Estimates for ideal, clean interfaces

LaOF(100) [P4/nmm] with a LaCd(110) [Pm-3m] overlayer
functional: surrogate r²SCAN+rVV10
remark: this method failed a lab check: work of separation
interfacial work of separation: 1.59 J m-2

YScO$_{3}$(100) [Pnma] with a Co$_{2}$FeSi(110) [Fm-3m] overlayer
functional: surrogate r²SCAN+rVV10
remark: this method failed a lab check: work of separation
interfacial work of separation: 2.01 J m-2

Sr$_{2}$Nb$_{2}$O$_{7}$(010) [Cmc2$_{1}$] with a Si(100) [Fd-3m] overlayer
functional: surrogate r²SCAN+rVV10
interfacial work of separation: 1.13 J m-2

I4/mmm Sr2ZnN2(110) on R-3m SrCN2(11-20)
functional: surrogate r²SCAN+rVV10
interfacial work of separation: 0.81 J m-2

P21/c Pt5Se4(001) on Fd-3m C(111)
functional: surrogate r²SCAN+rVV10
remark: this method failed a lab check: work of separation
interfacial work of separation: 2.17 J m-2

P4mm PbTiO3(100) on Pm-3m TlBr(100)
functional: surrogate r²SCAN+rVV10
interfacial work of separation: 0.49 J m-2

6H SiC(0001)A with a TbHg(111) [Pm-3m] overlayer
functional: surrogate r²SCAN+rVV10
remark: this method failed a lab check: work of separation
interfacial work of separation: 3.62 J m-2

AlInN$_{2}$(100) [Pmc2$_{1}$] [wurtzite (11-20)] with a Nb$_{6}$C$_{5}$(11-1) [C2/m] overlayer
functional: surrogate r²SCAN+rVV10
remark: this method failed a lab check: work of separation
interfacial work of separation: 2.51 J m-2

P-6m2 TaN(11-20) on R-3c NaNO3(10-11)
functional: surrogate r²SCAN+rVV10
remark: this method failed a lab check: work of separation
interfacial work of separation: 1.85 J m-2

Cd$_{2}$GeAs$_{4}$(100) [Pnma] with a BeSe(111)A [F-43m] overlayer
functional: surrogate r²SCAN+rVV10
interfacial work of separation: 0.77 J m-2

Ta$_{2}$Si(211) [I4/mcm] with a TaB$_{2}$(10-11) [P6/mmm] overlayer
functional: surrogate r²SCAN+rVV10
interfacial work of separation: 3.86 J m-2

LuIr$_{2}$(100) [Fd-3m] with a Ra(110) [Im-3m] overlayer
functional: surrogate r²SCAN+rVV10
interfacial work of separation: 2.13 J m-2

CaI$_{2}$(0001) [P-3m1] with an Os(0001) [P6$_{3}$/mmc] overlayer
functional: surrogate r²SCAN+rVV10
remark: this method failed a lab check: work of separation
interfacial work of separation: 0.39 J m-2

Bi(01-12) [R-3m] with a Ni$_{3}$N(10-11) [P6$_{3}$22] overlayer
functional: surrogate r²SCAN+rVV10
interfacial work of separation: 2.52 J m-2

R-3m Bi2Te2Se(0001) on P42/mnm FeGa3(111)
functional: surrogate r²SCAN+rVV10
interfacial work of separation: 0.69 J m-2

RuO$_{2}$(101) [P4$_{2}$/mnm] with a CrB$_{4}$(100) [Pnnm] overlayer
functional: surrogate r²SCAN+rVV10
interfacial work of separation: 3.47 J m-2

YF$_{3}$(010) [Pnma] with an AgInSe$_{2}$(101) [I-42d] overlayer
functional: surrogate r²SCAN+rVV10
interfacial work of separation: 0.41 J m-2

NiTe$_{2}$(0001) [P-3m1] with a TmAu(111) [Pm-3m] overlayer
functional: surrogate r²SCAN+rVV10
interfacial work of separation: 1.93 J m-2

VTc(110) [Pm-3m] with a TiSi(110) [Pnma] overlayer
functional: surrogate r²SCAN+rVV10
interfacial work of separation: 4.39 J m-2

Al(100) [Fm-3m] with a NbN(10-10) [P-6m2] overlayer
functional: surrogate r²SCAN+rVV10
interfacial work of separation: 2.58 J m-2

Ir(111) bonded to MgB-terminated MgB$_{2}$(10−14)
functional: surrogate r²SCAN+rVV10
remark: this method has passed no lab check, and failed one on pairs that react
interfacial work of separation: 3.6 J m-2

BaS$_{3}$(001) [P-42$_{1}$m] with a TiS$_{2}$(0001) [P-3m1] overlayer
functional: surrogate r²SCAN+rVV10
interfacial work of separation: 0.2 J m-2

HgF$_{2}$(100) [Fm-3m] with a Ta(110) [Im-3m] overlayer
functional: surrogate r²SCAN+rVV10
remark: this method failed a lab check: work of separation
interfacial work of separation: 4.97 J m-2

P21 HfZrO4(10-2) [ferroelectric hafnia (210)] on Pnnm RuP2(010)
functional: surrogate r²SCAN+rVV10
interfacial work of separation: 1.23 J m-2